Estimated by a model fitted to DFT

## hexagonal YB$_2$ (11$\bar{2}$0) deposited on monoclinic TaAs$_2$ (20$\bar{1}$)
ML-r2SCAN+rVV10 results
work of separation: 2.26 J/m²